Calculated results with some random noise added

Task: estimate the approximate HSE06 result for the 1NN complex of one F atom in place of a host O atom with the Sc_Hf substitutional defect in HfO2 (Pca21).
Answer: ε(+1/0) referenced to the valence band edge 0.73 eV